Compound, Space group, Method, Electron Fröhlich coupling constant
rhombohedral LaBiO₃, "R3c, no. 161", ML-r2SCAN, 2.9
hexagonal CsPbIO₆, "P6₃22, no. 182", ML-r2SCAN, 2.8
rhombohedral Y₂ScBiS₆, "R3, no. 146", ML-r2SCAN, 2.1
ThO2, P212121, ML-r2SCAN, 4
triclinic GaS₂, "P1̄, no. 2", ML-r²SCAN+rVV10 and r²SCAN, 0.9
tetragonal Ca₂HfO₄, "P4₂/ncm, no. 138", ML-r2SCAN, 2.6
cubic Mg₄Sc₃BTe₃Se₇, "P4̄3m, no. 215", ML-r²SCAN+rVV10 and r²SCAN, 1.1
LaSbO4, I41/a, ML-r2SCAN, 2.2
cubic thallium tantalum selenide, "I4̄3m, no. 217", ML-r²SCAN+rVV10 and r²SCAN, 2.5
Ca2TaO3N, Cmc21, ML-r2SCAN, 2.3
tetragonal Be₅Cd₄Se₄S₅, "I4̄c2, no. 120", ML-r²SCAN+rVV10 and r²SCAN, 0.6
trigonal Zr₂As₂PbO₁₁, "P321, no. 150", ML-r2SCAN, 2.4
monoclinic Be₂MoO₄(SeO₃), "P2₁, no. 4", ML-r2SCAN, 5
monoclinic Rb₂Y₄SiS₄O₅, "P2₁/c, no. 14", ML-r2SCAN, 3.5
orthorhombic Mg₄Cd₂As₃P₂IO₁₈, "Cmcm, no. 63", ML-r2SCAN, 2.5
monoclinic MgZn₂Si₆Sn₃As₁₂, "Pc, no. 7", ML-r2SCAN, 0.20
tetragonal LiSiF₄, "I4₁/a, no. 88", ML-r2SCAN, 8
CaLaCsTe3, P21/m, ML-r²SCAN+rVV10 and r²SCAN, 2.1
monoclinic BaGe(PO₄)₂, "C2/m, no. 12", ML-r2SCAN, 3.4
cubic ordered Mg₀.₂₅Cd₀.₇₅S, "P4̄3m, no. 215", ML-r²SCAN+rVV10 and r²SCAN, 0.7
orthorhombic In₃TaS₄, "Cmc2₁, no. 36", ML-r2SCAN, 2.1
orthorhombic La₃NbO₇, "C222₁, no. 20", ML-r2SCAN, 3.7
rhombohedral Mg₅Ca₃Te₈, "R3̄m, no. 166", ML-r²SCAN+rVV10 and r²SCAN, 1.1
monoclinic LiInTeSe, "Cc, no. 9", ML-r²SCAN+rVV10 and r²SCAN, 0.5
triclinic Na₄HfO₄, "P1̄, no. 2", ML-r2SCAN, 2.4
monoclinic Sr₂P₂Se₆, "P2₁/c, no. 14", ML-r²SCAN+rVV10 and r²SCAN, 2.1
rhombohedral Y₂MgSnO₆, "R3, no. 146", ML-r2SCAN, 1.8
RaMg(CO3)2, R-3m, ML-r2SCAN, 5
Ba2HfGeO6, Cmcm, ML-r2SCAN, 1.9
monoclinic zinc hexafluoroantimonate, "C2, no. 5", ML-r²SCAN+rVV10 and r²SCAN, 3.5
cubic NaBaGeTaO₆, "F4̄3m, no. 216", ML-r2SCAN, 2.7
hexagonal rubidium disulfide, "P6̄2m, no. 189", ML-r²SCAN+rVV10 and r²SCAN, 3.0